| Formula | Symmetry | System | Method | Result |
|---|---|---|---|---|
| Sb3S | P42/n | (110) surface | ML-r2SCAN meta-GGA | adsorption energy of F by r2SCAN -0.23 eV |
| BaSe3 | P-421m | (101) surface | ML-r2SCAN meta-GGA | surface energy 0.37 J/m² |
| Tl2ZrS3 | P21/m | (20-1) surface | ML-r²SCAN+rVV10 | surface energy 0.28 J/m² |
| Rb2In2Se3O9F2 | P-1 | V_Rb migration, ion charge: 1, path: the easiest | ML-HSE06 on a learned potential's paths | migration barrier 0.75 eV |
| Fm-3m NaCl(100)/R-3m Bi2Te2Se(0001) heterostructure | - | - | ML-r²SCAN+rVV10 with HSE06 band edges | valence offset (film less substrate) -2.29 eV |
| Rb2Ga2Si14Te25RuSe | Pc | (10-1) facet | ML-r2SCAN meta-GGA | adsorption energy of OH by r2SCAN -0.40 eV |
| NdMn6Ge6 | P-43m | - | ML-r2SCAN meta-GGA | shear modulus 61 GPa |
| Ra2PO2N2H | Pnma | - | ML-r2SCAN meta-GGA | static permittivity 15.3 |